# Surrogate-model predictions for possibly hypothetical materials (not calculations)

formula & system & functional & remark & result \\
\hline
double perovskite Ba₂LiO₆Os & Os–Li antisite pair, charge: 0 & ML-DFT-r2SCAN & - & formation energy of a close antisite pair 3.41 eV \\
melt-quenched amorphous 70.1SiO₂–26Al₂O₃–3.9La₂O₃ (mol%) & - & ML-r²SCAN+rVV10 & a learned potential made the glass & formation energy E_f -3.10 eV/atom \\